At the ML-r2SCAN meta-GGA level, Ba₄Sn₃O₁₀ (No. 139) shows a mean linear thermal expansion at 300 K of 9.0 ppm/K.

According to ML-r2SCAN meta-GGA, Te₃Sn (No. 221) has a mean linear thermal expansion at 300 K of 21.6 ppm/K.

According to ML-r2SCAN meta-GGA, CaZn3Se4 (I-42m) has a mean linear thermal expansion at 300 K of 7.3 ppm/K.

According to ML-r2SCAN, quasi-harmonic to first order, SrAl₂O₄ (No. 62) has a mean linear thermal expansion at 300 K by r2SCAN of 8.6 10⁻⁶/K.

At the ML-r2SCAN, quasi-harmonic to first order level, BaSrLuBiO₆ (No. 7) shows a mean linear thermal expansion at 300 K by r2SCAN of 8.6 10⁻⁶/K.

According to ML-r2SCAN, quasi-harmonic to first order, TlBiO₄ (No. 14) has a mean linear thermal expansion at 300 K by r2SCAN of 4.7 10⁻⁶/K.

At the ML-r2SCAN meta-GGA level, InSc₃Te₆ (No. 2) shows a mean linear thermal expansion at 300 K of 14.7 ppm/K.

At the ML-r2SCAN+rVV10, quasi-harmonic to first order level, VTe (No. 194) shows a mean linear thermal expansion at 300 K by r2SCAN of 11.0 10⁻⁶/K.